Compound & Symmetry & Functional & Absorption of a small sphere in water (400 to 700 nm) [μm²/μm³] \\
\hline
GaPt$_2$Ba$_2$Ge$_3$ & Cm & ML-r²SCAN & 20 \\
CrIr$_4$La$_2$Sb$_3$ & P-4m2 & ML-r²SCAN & 13 \\
Ag$_5$F & Cm & ML-r²SCAN & 38 \\
Au$_4$Cu$_9$In$_{10}$Mg$_2$Y$_3$ & P-3m1 & ML-r²SCAN & 16 \\
Pd$_{12}$IrCo$_3$Zn$_6$S$_2$ & Amm2 & ML-r²SCAN & 17 \\
MgCu2Ge6 & Immm & ML-r²SCAN & 10 \\
Pt$_3$CaAs & I4mm & ML-r²SCAN & 16 \\
Sr2PtFe & P21/m & ML-r²SCAN & 20 \\
TiMn2Al9Cr3Rh & Pmm2 & ML-r²SCAN & 13 \\
Au$_3$Ga$_8$Sc$_4$Mg & Cmcm & ML-r²SCAN & 12 \\
Sc$_3$SbSe$_2$ & Immm & ML-r²SCAN & 16 \\
Zn$_{16}$Co$_3$Zr$_4$ & P4/mmm & ML-r²SCAN & 15 \\
Cr$_2$Te$_3$ & Cm & ML-r²SCAN & 13 \\
In$_2$Au$_8$Pd & C2/m & ML-r²SCAN & 23 \\
AuPtCoZr & F-43m & ML-r²SCAN & 13 \\
Sc$_8$Co$_6$Si$_4$Ni$_3$ & P6$_3$/mmc & ML-r²SCAN & 15 \\
Rh$_6$BeV & P-6m2 & ML-r²SCAN & 6.9 \\
Sn$_4$Au$_3$RhCa$_2$ & P-4m2 & ML-r²SCAN & 23 \\
Fe6ScRh5 & Cmmm & ML-r²SCAN & 11 \\
MgSc$_3$N$_4$ & Immm & ML-r²SCAN & 7.6 \\
Al2Fe2Ag5F10 & P-3m1 & ML-r²SCAN & 24 \\
MgScY$_2$N & P4/mmm & ML-r²SCAN & 18 \\
AgMg$_3$Ge$_5$ & P6$_3$/mcm & ML-r²SCAN & 11 \\
ZnAgNiSi & F-43m & ML-r²SCAN & 14 \\
Ba2MnGaAl6 & R-3m & ML-r²SCAN & 12 \\
PtCoLa$_2$ & P4/mmm & ML-r²SCAN & 15 \\
SnTiZr$_6$C$_7$ & Fmmm & ML-r²SCAN & 13 \\
SnNi$_3$Cu$_6$Ba$_2$ & P4/mmm & ML-r²SCAN & 21 \\
Zr$_3$GaCu$_6$Si$_2$Ni$_{24}$ & R3m & ML-r²SCAN & 16 \\
Zn$_3$PdLa$_4$ & P4/mmm & ML-r²SCAN & 21 \\
SrPtSn2 & R-3m & ML-r²SCAN & 18 \\
Ba2CaAc9Cu2Rh & C2221 & ML-r2SCAN+rVV10 & 27 \\